Machine-learning estimates, not calculations

## TiB2(10-12) (P6/mmm) on top of ScAuSn(110) (F-43m)
ML-estimated r2SCAN+rVV10 results
remark: this method failed a lab check: work of separation
work of interfacial separation: 3.2 J/m²

## Nb(100) (Im-3m) on top of Ti6O(10-10) (P-31c)
ML-estimated r2SCAN+rVV10 results
work of interfacial separation: 3.98 J/m²

## BaHI(001) (P4/nmm) on top of Ca4Bi2O(001) (I4/mmm)
ML-estimated r2SCAN+rVV10 results
work of interfacial separation: 0.46 J/m²

## ZrGe2(010) (Cmcm) on top of InGaSb2(100) (P-4m2) [zincblende (110)]
ML-estimated r2SCAN+rVV10 results
remark: this method failed a lab check: work of separation
work of interfacial separation: 1.32 J/m²

## R-3m LiRhO2(10-14) on R-3 ZnPtF6(01-12)
ML-estimated r2SCAN+rVV10 results
work of interfacial separation: 1 J/m²

## GdSb(100) (Fm-3m) on top of Ta3Al2C(100) (P4_132)
ML-estimated r2SCAN+rVV10 results
work of interfacial separation: 2.67 J/m²

## I4/m Ti5Se4(100) on I-42d ZnSnP2(110)
ML-estimated r2SCAN+rVV10 results
remark: this method failed a lab check: work of separation
work of interfacial separation: 0.69 J/m²

## SrSn2As2(0001) (R-3m) on top of CaCN2(01-12) (R-3m)
ML-estimated r2SCAN+rVV10 results
remark: this method failed a lab check: work of separation
work of interfacial separation: 0.33 J/m²

## ZrW2(110) (Fd-3m) on top of Mg(0001) (P6_3/mmc)
ML-estimated r2SCAN+rVV10 results
work of interfacial separation: 2.88 J/m²

## LiPb(11-20) (R-3m) on top of LuNiSb(110) (F-43m)
ML-estimated r2SCAN+rVV10 results
remark: this method failed a lab check: work of separation
work of interfacial separation: 1.45 J/m²

## Ag(001) on top of Al2O3(11−20) (corundum structure)
ML-estimated r2SCAN+rVV10 results
remark: this method failed a lab check: a work of adhesion's change between two substrates
work of separation (WoS): 0.85 J/m²

## GaSb(111)B (F-43m) on top of Rb2O(111) (Fm-3m)
ML-estimated r2SCAN+rVV10 results
work of interfacial separation: 1.03 J/m²

## Fe3Al2Si4(010) (Cmcm) on top of Te(10-10) (P3_121)
ML-estimated r2SCAN+rVV10 results
remark: this method failed a lab check: work of separation
work of interfacial separation: 2.07 J/m²

## P63/mmc PtSb(10-10) on Pm-3m ScPt(110)
ML-estimated r2SCAN+rVV10 results
work of interfacial separation: 2.19 J/m²

## TbMg(110) (Pm-3m) on top of Lu2WO6(101) (P2/c)
ML-estimated r2SCAN+rVV10 results
remark: this method failed a lab check: work of separation
work of interfacial separation: 2.38 J/m²

## Fm-3m Ca(111) on R-3m RbTmO2(10-11)
ML-estimated r2SCAN+rVV10 results
remark: this method failed a lab check: work of separation
work of interfacial separation: 0.96 J/m²

## Zn(0001) on top of V-terminated V3Si(001) (A15 type)
ML-estimated r2SCAN+rVV10 results
remark: this method has passed no lab check, and failed one on pairs that react
work of separation (WoS): 2.97 J/m²

## Pm-3m NiAl(110) on Cmce CoGe2(110)
ML-estimated r2SCAN+rVV10 results
work of interfacial separation: 2.75 J/m²

## CuPd(110) on top of Ti-terminated CaTiO3(010) (orthorhombic perovskite type)
ML-estimated r2SCAN+rVV10 results
remark: this method failed a lab check: a work of adhesion's change between two substrates
work of separation (WoS): 1.27 J/m²

## Cu(110) (Fm-3m) on top of TiAl3(112) (I4/mmm)
ML-estimated r2SCAN+rVV10 results
work of interfacial separation: 3.31 J/m²

## Al(111) (Fm-3m) on top of Nb2AlC(10-10) (P6_3/mmc)
ML-estimated r2SCAN+rVV10 results
work of interfacial separation: 2.2 J/m²

## VTc(100) (Pm-3m) on top of Bi2Te3(0001) (R-3m)
ML-estimated r2SCAN+rVV10 results
remark: this method failed a lab check: work of separation
work of interfacial separation: 2.29 J/m²

## Ag3Sn(100) (Pmmn) on top of CsS(010) (Immm)
ML-estimated r2SCAN+rVV10 results
remark: this method failed a lab check: work of separation
work of interfacial separation: 0.48 J/m²

## Pnma BaSi2O5(100) on P63mc ZnS(0001)A
ML-estimated r2SCAN+rVV10 results
work of interfacial separation: 0.19 J/m²

## NdTe(100) (Fm-3m) on top of HfGeO4(001) (I4_1/a)
ML-estimated r2SCAN+rVV10 results
remark: this method failed a lab check: work of separation
work of interfacial separation: 1.17 J/m²

## V3B4(001) (Immm) on top of Ti2N(110) (P4_2/mnm)
ML-estimated r2SCAN+rVV10 results
work of interfacial separation: 5.22 J/m²

## YH2(110) (Fm-3m) on top of YIr2(110) (Fd-3m)
ML-estimated r2SCAN+rVV10 results
work of interfacial separation: 3.09 J/m²

## NbAs(001) (I4_1md) on top of Zr2Se(110) (Pnnm)
ML-estimated r2SCAN+rVV10 results
work of interfacial separation: 3.91 J/m²

## ZrTe(10-11) (P-6m2) on top of YZn(100) (Pm-3m)
ML-estimated r2SCAN+rVV10 results
work of interfacial separation: 2.22 J/m²

## Fe(111) (Im-3m) on top of MgPSe3(0001) (R-3)
ML-estimated r2SCAN+rVV10 results
remark: this method failed a lab check: work of separation
work of interfacial separation: 2.05 J/m²

## Sn(110) (I4_1/amd) on top of YB6(110) (Pm-3m)
ML-estimated r2SCAN+rVV10 results
work of interfacial separation: 1.54 J/m²

## Hf(0001) on top of Ni2Si(100) (Co2Si type)
ML-estimated r2SCAN+rVV10 results
remark: this method has passed no lab check, and failed one on pairs that react
work of separation (WoS): 4.28 J/m²